The numbers that follow are not calculations or measurements: all are machine-learned estimates of what the specified method would give. Some random noise has been added.

Within the ML-HSE06 approximation, the neutral-pair binding energy (positive when the pair is more stable than its separate neutral parts) for one Au atom in an interstitial position adjacent to Bi on the O sublattice in bixbyite Y2O3 takes the value 1.4 eV.
With exchange and correlation described by ML-HSE06, the pairing energy (isolated neutral defects minus neutral pair, positive if bound) for one Ru atom in place of a host Be atom with Nb on the Be sublattice as its nearest neighbour in wurtzite BeO is 2.03 eV.
In the ML-HSE06 description of Sr substituting for In and substitutional Br on the O site on neighbouring sites in bixbyite In2O3, the binding energy (energy released when two neutral defects form a neutral pair) is 2.6 eV.
What does ML-HSE06 give for the association energy (energy released on pairing, with all species neutral) of 4H-SiC with a single Nb atom replacing Si sitting right next to interstitial Mo? 1.9 eV.
System: BeO (P63mc) in which the Be monovacancy has captured one Mo atom in an interstitial position; functional: ML-HSE06; pair stabilization energy (energy saved by combining two neutral defects into a neutral complex): about 13.0 eV.
Applied to the first-neighbour pair formed by the Cu interstitial and an extra Ta atom between lattice sites in bulk 2H-MoS2, ML-HSE06 gives the pair binding energy (energy of the isolated neutral defects minus that of the neutral pair) as 0.60 eV.
Using ML-HSE06, we find that the neutral complex binding energy for an extra Mn atom between lattice sites adjacent to Bi on the Mg sublattice in MgO (Fm-3m) is 2.3 eV.
For a system consisting of an extra O atom between lattice sites and vanadium substituting for Ge in adjacent positions in the GeO2 (P42/mnm) lattice, the ML-HSE06 neutral-pair binding energy (positive when the pair is more stable than its separate neutral parts) is 2.11 eV.
We consider a defect pair in rutile TiO2 with Se substituting for O next to the Nb interstitial, for which the ML-HSE06 neutral binding energy (referenced to the two isolated neutral defects, positive if pairing is favoured) is about 0.14 eV.
Next is bixbyite Sc2O3 with Nb at an interstitial site sitting right next to the Al_Sc substitutional defect, where ML-HSE06 puts the association energy (energy released on pairing, with all species neutral) at about 0.41 eV.
For substitutional Zn on the Al site as a nearest neighbour of interstitial Ni in rhombohedral LaAlO3, the ML-HSE06 pair binding strength (energy by which the neutral pair lies below its separate neutral constituents) is 3.9 eV.
